{"formula": "Co(0001)/andalusite-type Al2SiO5(101) interface", "xc": "ML-r2SCAN+rVV10", "remark": "this method failed a lab check", "separation work [J/m2]": 0.93}
{"formula": "orthorhombic Hf4SnN2 (130) surface", "sg": "Cmcm, #63", "xc": "ML-r²SCAN", "r²SCAN adsorption energy of H [eV]": -1.31}